Calculated results with some random noise added

monoclinic HfO₂ in No. 14, Ca-Ta pair (Ca_{Hf}–Ta_{Hf}) by approximate DFT-HSE06 (remark: the host may rearrange around Ca_Hf–Ta_Hf(+1)) -> E(+1/-1) - E_VBM 0.81 eV
4H-SiC, interstitial H atom by approximate DFT-HSE06 -> E(+1/-1) - E_VBM 1.86 eV